Surrogate-model predictions for possibly hypothetical materials (not first-principles results):

Calculations on BiSiSbO6 [P21, no. 4] (evaluated at temperature T = 300 K) with ML-r2SCAN yield a lattice thermal conductivity κ_l in the absence of isotopic disorder of 4.0 W/mK.
Calculations on the tantalum carbide (100)–single-layer titanium trisulfide interface with ML-r²SCAN+rVV10 with HSE06 band edges (remark: this method failed a lab check) yield an n-type Schottky barrier height of 0.10 eV.